| formula | symmetry | method | elastic constant C44 [GPa] |
|---|---|---|---|
| monoclinic Co2MnSe6 | C2/m, #12 | ML-r2SCAN meta-GGA | 29.6 |
| HfIn | Pm-3m | ML-r2SCAN meta-GGA | 78.8 |
| tetragonal NdZn3Sn | I4mm, #107 | ML-r2SCAN meta-GGA | 45.0 |
| orthorhombic LaBaNi2Zn4 | Amm2, #38 | ML-r2SCAN meta-GGA | 19.4 |
| Ca2LuInO | P4/mmm | ML-r2SCAN meta-GGA | 59.0 |
| monoclinic Ni2CuSn2 | C2/m, #12 | ML-r2SCAN meta-GGA | 57.4 |
| tetragonal PdGa2S4 | P-42m, #111 | ML-r2SCAN meta-GGA | 21.3 |
| tetragonal FePtAgCu | P4mm, #99 | ML-r2SCAN meta-GGA | 76.2 |
| Ta3Rh | Pm-3n | ML-r2SCAN meta-GGA | 85.0 |
| orthorhombic Mg4Sc6Al2Zn3Si11 | Fmmm, #69 | ML-r2SCAN meta-GGA | 49.4 |
| trigonal Y2Ir3Zn5 | P-3m1, #164 | ML-r2SCAN meta-GGA | 36.1 |
| orthorhombic BaCa2PtO5 | Immm, #71 | ML-r2SCAN meta-GGA | 53.1 |
| tetragonal Sr2ZrPd | P4/mmm, #123 | ML-r2SCAN meta-GGA | 18.9 |
| monoclinic NiSnP2S9 | C2, #5 | ML-r2SCAN+rVV10 and r2SCAN | 10.1 |
| tetragonal Ca2SbMgN | P4/mmm, #123 | ML-r2SCAN meta-GGA | 62.7 |
| hexagonal Zr5Ga5P2Pd3 | P6_3mc, #186 | ML-r2SCAN meta-GGA | 77.7 |
| tetragonal FeCo2IrN | P4/mmm, #123 | ML-r2SCAN meta-GGA | 102.1 |
| rhombohedral Sc2SeS | R-3m, #166 | ML-r2SCAN+rVV10 | 72.3 |
| O8H6Co6PdZn | C2/c | ML-r2SCAN+rVV10 | 40.1 |
| SrLa2Zn2Ga2 | R-3m | ML-r2SCAN meta-GGA | 28.9 |
| monoclinic Ag2PdF4 | P2_1/c, #14 | ML-r2SCAN meta-GGA | 10.4 |
| Bi5ZrP6 | C2/m | ML-r2SCAN meta-GGA | 36.9 |
| hexagonal La3Sn2In4 | P-6, #174 | ML-r2SCAN meta-GGA | 41.0 |
| rhombohedral Tb14CuSe2S2Br25 | R-3, #148 | ML-r2SCAN+rVV10 | 15.8 |